Estimates from a network trained on simulations for real and hypothetical materials (not first-principles results)

trititanium aluminide (Ti3Al) in Pm-3n | ML-DFT-r2SCAN | G-modulus 65 GPa
V5Ru4 in Pnma, (010) surface | ML-DFT-r2SCAN | surface energy γ 2.76 J m-2